Estimated by a model fitted to DFT

fcc Au(100) deposited on L12 HfIr3(100) by ML-predicted r²SCAN+rVV10 -> work of separation W_sep 4.15 J/m^2